Learned estimates of DFT results for possibly hypothetical materials:

- Pnma GeSe(100) on P-3m1 MgBr2(0001): ML-r2SCAN+rVV10 with HSE06 band edges conduction band offset E_c(GeSe) − E_c(MgBr2) -1.07 eV
- HfSiO4(110) covered by KTbS2(10-11): ML-r2SCAN+rVV10 with HSE06 band edges (remark: 4f levels left out) conduction band offset E_c(KTbS2) − E_c(HfSiO4) -0.97 eV
- AlSb(110) covered by RbNdS2(0001): ML-r2SCAN+rVV10 with HSE06 band edges (remark: 4f levels left out) conduction band offset E_c(RbNdS2) − E_c(AlSb) 2.21 eV
- InGaSb2(001) [zincblende (100)] covered by CdTe(100): ML-r2SCAN+rVV10 with HSE06 band edges conduction band offset E_c(CdTe) − E_c(InGaSb2) 0.32 eV
- rhombohedral Al2O3(01-12) covered by Cu2HgGeS4(110): ML-r2SCAN+rVV10 with HSE06 band edges conduction band offset E_c(Cu2HgGeS4) − E_c(Al2O3) -4.18 eV
- Ag3AsS3(11-20) covered by K2SiF6(111): ML-r2SCAN+rVV10 with HSE06 band edges conduction band offset E_c(K2SiF6) − E_c(Ag3AsS3) 3.53 eV
- hexagonal MoTe2(0001) covered by TlCl(100): ML-r2SCAN+rVV10 with HSE06 band edges conduction band offset E_c(TlCl) − E_c(MoTe2) 0.88 eV
- MgF2(100) covered by CdZnTe2(112) [zincblende (110)]: ML-r2SCAN+rVV10 with HSE06 band edges conduction band offset E_c(CdZnTe2) − E_c(MgF2) -2.14 eV